ML estimates for materials that may not exist (not calculations).

ML-r2SCAN+rVV10 run on rhombohedral NiS(11-20)/β-BeO₂H₂(011) interface (remark: this method failed a lab check) finished: interfacial work of separation = 0.4 J m-2
ML-r2SCAN+rVV10 run on monoclinic MoTe₂(001)/cubic ZrRh₃(100) interface (remark: this method failed a lab check) finished: interfacial work of separation = 2.0 J m-2
ML-r2SCAN+rVV10 run on R3c BiFeO3(11-20) on R3m InSe(0001) (remark: this method failed a lab check) finished: interfacial work of separation = 0.3 J m-2
ML-r2SCAN+rVV10 run on rhombohedral Bi(01-15)/α-Zn₂SiO₄(21-31) interface (remark: this method failed a lab check) finished: interfacial work of separation = 0.6 J m-2
ML-r2SCAN+rVV10 run on tetragonal MgH₂(100)/hexagonal AlN(0001)A interface (remark: this method failed a lab check) finished: interfacial work of separation = 2.7 J m-2
ML-r2SCAN+rVV10 run on Pm-3m NdZn(110) on F-43m InSb(110) (remark: this method failed a lab check) finished: interfacial work of separation = 1.5 J m-2
ML-r2SCAN+rVV10 run on hexagonal La(0001)/NaCl-type InTe(111) interface, lattice match 4 (remark: this method failed a lab check) finished: interfacial work of separation = 2.2 J m-2
ML-r2SCAN+rVV10 run on rhombohedral Ga₂O₃(01-12)/trigonal Mg₃Sb₂(0001) interface (remark: this method failed a lab check) finished: interfacial work of separation = 1.5 J m-2
ML-r2SCAN+rVV10 run on fcc Cu(110)/AlB2-type ThNi₂(10-10) interface, lattice match 3 (remark: this method failed a lab check) finished: interfacial work of separation = 3.9 J m-2
ML-r2SCAN+rVV10 run on hexagonal Hf(0001)/trigonal Li₂CeP₂(0001) interface (remark: this method failed a lab check) finished: interfacial work of separation = 1.9 J m-2
ML-r2SCAN+rVV10 run on cubic PbF₂(111)/monoclinic NdCuS₂(001) interface (remark: this method failed a lab check) finished: interfacial work of separation = 0.8 J m-2
ML-r2SCAN+rVV10 run on orthorhombic Pt₃Ge₂(100)/cubic Si(111) interface (remark: this method failed a lab check) finished: interfacial work of separation = 3.3 J m-2
ML-r2SCAN+rVV10 run on Cmcm BaPd(010) on Pmc21 AlGaN2(100) [wurtzite (11-20)] (remark: this method failed a lab check) finished: interfacial work of separation = 1.3 J m-2
ML-r2SCAN+rVV10 run on scheelite-type SrZnF₄(001)/tetragonal BaTiO₃(100) interface (remark: this method failed a lab check) finished: interfacial work of separation = 1.3 J m-2
ML-r2SCAN+rVV10 run on I4/mmm Ba2SnO4(001) on Fm-3m MgO(100), fit 2 (remark: this method failed a lab check) finished: interfacial work of separation = 0.6 J m-2
ML-r2SCAN+rVV10 run on tetragonal BiOBr(001)/tetragonal Ba₂SnO₄(001) interface (remark: this method failed a lab check) finished: interfacial work of separation = 0.3 J m-2
ML-r2SCAN+rVV10 run on WC-type ZrTe(10-10)/tetragonal ZrS(001) interface, lattice match 2 (remark: this method failed a lab check) finished: interfacial work of separation = 0.5 J m-2
ML-r2SCAN+rVV10 run on P63mc InN(11-20) on Pm-3m LaSn3(100) (remark: this method failed a lab check) finished: interfacial work of separation = 1.9 J m-2
ML-r2SCAN+rVV10 run on hexagonal Hf₃Al₃C₅(0001)/cubic YIr₂(111) interface, lattice match 3 (remark: this method failed a lab check) finished: interfacial work of separation = 3.7 J m-2
ML-r2SCAN+rVV10 run on MgCu2-type ScNi₂(100)/cubic ZnGa₂O₄(110) interface (remark: this method failed a lab check) finished: interfacial work of separation = 3.4 J m-2
ML-r2SCAN+rVV10 run on R-3m Pt3Te4(0001) on Fm-3m ZrO2(110), fit 3 (remark: this method failed a lab check) finished: interfacial work of separation = 0.5 J m-2
ML-r2SCAN+rVV10 run on tetragonal BiOBr(001)/cubic BAs(110) interface (remark: this method failed a lab check) finished: interfacial work of separation = 0.2 J m-2
ML-r2SCAN+rVV10 run on tetragonal Cr₅B₃(101)/monoclinic As₂S₃(010) interface (remark: this method failed a lab check) finished: interfacial work of separation = 2.8 J m-2
ML-r2SCAN+rVV10 run on body-centered cubic Ta(110)/orthorhombic Ba₂ZnAs₂(010) interface (remark: this method failed a lab check) finished: interfacial work of separation = 1.4 J m-2
ML-r2SCAN+rVV10 run on 4H SiC(0001)A/orthorhombic Sr₃P₄(100) interface (remark: this method failed a lab check) finished: interfacial work of separation = 2.5 J m-2
ML-r2SCAN+rVV10 run on hexagonal MoSe₂(0001)/tetragonal CdZnTe₂(112) [zincblende (110)] interface (remark: this method failed a lab check) finished: interfacial work of separation = 0.2 J m-2
ML-r2SCAN+rVV10 run on trigonal SnS₂(0001)/α-CaF₂(111) interface (remark: this method failed a lab check) finished: interfacial work of separation = 0.2 J m-2
ML-r2SCAN+rVV10 run on rhombohedral RbIO₃(11-20)/trigonal AgScSe₂(10-10) interface (remark: this method failed a lab check) finished: interfacial work of separation = 0.6 J m-2
ML-r2SCAN+rVV10 run on monoclinic NbSe₃(001)/β-SiB₃(110) interface (remark: this method failed a lab check) finished: interfacial work of separation = 1.4 J m-2
ML-r2SCAN+rVV10 run on Fm-3m Al(111) on R-3m LiPb(01-12) (remark: this method failed a lab check) finished: interfacial work of separation = 1.1 J m-2
ML-r2SCAN+rVV10 run on Pm-3m TaIr3(110) on Pnma Co2Si(101) (remark: this method failed a lab check) finished: interfacial work of separation = 5.5 J m-2
ML-r2SCAN+rVV10 run on hexagonal MgTe(10-10)/rhombohedral La₂GeI₂(0001) interface (remark: this method failed a lab check) finished: interfacial work of separation = 0.2 J m-2